Estimates, from a fitted model

ML-estimated elastic modulus [GPa]:
LaRh0.2Mn0.8O3: 154
Mo3Cu2O8: 186
TiNbAs: 220
In12H28NCl: 26.8
Zn0.963Mn0.037GeP2: 125
Hf0.45Ti0.55B2 (P6/mmm): 569
Ti0.876Co1.834Ni0.08Be0.21: 207
H2Hf3C2N3: 226
CrTaS4: 77
Ti0.96Ga0.04: 120
Hf2Sm2Se7: 81
Sn5Pd6: 111
Cu3Hf4BaO12: 235
Mn6Tb3O4: 161
Zr2Ti3In3N2: 190
Al0.8Cu6.32Mo0.264W0.616: 171